Machine-learning estimates, not calculations

Compound, Symmetry, System, Theory, Migration barrier [eV]
bulk 2H-MoS₂, P6₃/mmc, "Wᵢ migration, charge state +3", ML-predicted DFT (r2SCAN), 1.45